None of the values below was calculated or measured; each is a machine-learned estimate of what the named method would yield. Some random noise has been added.

Using ML-estimated r2SCAN+rVV10, we find that the relaxed work of separation for the Re(0001)/MgO(110) (rock salt structure) interface with 9.2e14 S atoms per square centimetre (remark: this method failed a lab check: a work of adhesion's change between two substrates) is 1.16 J/m².
According to ML-estimated HSE06, the pairwise binding energy for SiGe with the Zr_Ge substitutional defect sitting right next to Hf occupying one Ge site (remark: all defects neutral) equals about 0.4 eV.
With exchange and correlation described by ML-estimated HSE06, the association energy (energy released on pairing, with all species neutral) for a single Zn atom replacing Si paired with an extra N atom between lattice sites at nearest-neighbour distance in Si is 1.46 eV.
The short answer is that the ML-estimated r2SCAN relaxed interfacial work of separation for an interface holding 3.2e14 N atoms per square centimetre between Ru(0001) and Si-ended X1 oxyorthosilicate-type La2SiO5(010) (remark: not checked against measurements) is 0.72 J/m².
Question: For In(101) in contact with ZrC(110) (rock salt structure) across an interface containing C at an areal density of 7.5 nm^-2 (remark: not checked against measurements), what is the work of separation in ML-estimated r2SCAN? Answer: 0.3 J/m2.
The interfacial work of separation that ML-estimated r2SCAN assigns to NiAl(110) deposited over C at an areal density of 3.5 nm^-2 on WB(112) (α-MoB structure) (remark: not checked against measurements) is 2.4 J/m².
Using ML-estimated r2SCAN, we find that the segregation energy per dopant atom for the NiSi/Ge(111) interface with one Ga atom in place of a host Ge atom (remark: an idealized interface) is about -0.2 eV.
What does ML-estimated r2SCAN give for the dopant segregation energy (best interface site relative to the semiconductor interior, negative if the interface is preferred) of a single Hf interstitial sitting between the amorphous Al0.6Hf0.4O1.7 film and the SiGe(001) surface (remark: an idealized interface; a learned potential made the glass)? -3.8 eV.
[ML-estimated r2SCAN+rVV10] The interfacial work of separation for La(111) on B-ended Ta2B(001) (CuAl2 structure) with 10.5 atoms of Mn per square nanometre where the two meet (remark: this method has passed no lab check, and failed one on pairs that react) is 3.6 J/m².
The short answer is that the ML-estimated r2SCAN relaxed separation work (lower of the values for leaving the impurity on the film or on the substrate) for the Rh(111)-on-LaAlO3(10-10) (rhombohedral perovskite structure) interface carrying B at a dose of 6.4e14 cm^-2 (remark: not checked against measurements) is 1.55 J/m².
Turning to germanium with Hf at an interstitial site sitting right next to C on the Ge sublattice (remark: all defects neutral), the ML-estimated HSE06 pair binding energy amounts to 1.0 eV.
Property: cluster binding energy (isolated neutral vacancy and dopants minus the neutral cluster); system: the dopant-decorated vacancy Zn2SbV in Si; ML-estimated HSE06 value: 5.09 eV.
With exchange and correlation described by ML-estimated HSE06, the neutral complex binding energy for a single Al interstitial as a nearest neighbour of a single Ti interstitial in germanium is 0.99 eV.
ML-estimated HSE06 | Zr substituting for Ga and the C-on-P substitution on neighbouring sites in GaP | pairing energy (isolated neutral defects minus neutral pair, positive if bound) | about 2.6 eV
